Learned estimates of DFT results for real and hypothetical materials (not first-principles results).

Q: What does ML-r2SCAN+rVV10 give for the francium bismuth cadmium chloride FrBiCdCl₆ in #149?
A: The bulk modulus B is 16.6 GPa.

Task: estimate the ML-r2SCAN+D4 result for MgNb4S8 in P63/mmc.
Answer: shear modulus G 44.8 GPa

Task: estimate the ML-HSE06 with spin–orbit coupling result for In0.25Ga0.75P0.1875Sb0.8125/InAs on GaSb(001) (remark: this method failed a lab check).
Answer: conduction band offset (InAs relative to In₀.₂₅Ga₀.₇₅P₀.₁₈₇₅Sb₀.₈₁₂₅) -0.67 eV

Task: estimate the ML-r2SCAN, quasi-harmonic to first order result for Tm6Au16Al7 in Fm-3m.
Answer: r²SCAN orientation-averaged coefficient of linear thermal expansion at 300 K 13.5 ppm/K

Q: What does ML-DFT-r2SCAN give for intermetallic La₄MgSn₁₂ in #229?
A: The E_f is -0.48 eV atom⁻¹.

Task: estimate the ML-r2SCAN and HSE06 result for Cs3NaLiAs5CO12 in Cmcm.
Answer: low-frequency dielectric constant 6.40

Task: estimate the ML-DFT-r2SCAN result for V_{S}× in Ca₈Sb₂S₅ in #36 (μ_S at the S-rich limit).
Answer: E_form 5.13 eV

Q: What does ML-DFT-r2SCAN give for the magnesium aluminum tin arsenide MgAl₂SnAs₄ in #31?
A: The shear modulus G is 32.9 GPa.

Task: estimate the ML-r2SCAN+rVV10 result for 51.6Al₂O₃–38.7SiO₂–9.7B₂O₃ glass (mol%) (remark: a learned potential made the glass).
Answer: mass density (ρ) 2.77 g/cm3

Task: estimate the ML-DFT-r2SCAN result for Sr₀.₆₃Si₀.₃₇O₀.₈₅N₀.₃₄₇ glass (remark: a learned potential made the glass).
Answer: E_form -2.51 eV atom⁻¹

Q: What does ML-DFT-r2SCAN give for non-crystalline Co₆₂Si₂₅B₆Y₇ (remark: a learned potential made the glass; the modulus is about 15% above a fully relaxed glass's)?
A: The elastic modulus is 158 GPa.

Q: What does ML-DFT-r2SCAN give for the calcium yttrium oxide CaY₂O₄ in #62 (at a temperature of 300 K)?
A: The lattice thermal conductivity κ_l in the absence of isotopic disorder is 2.85 W/m·K.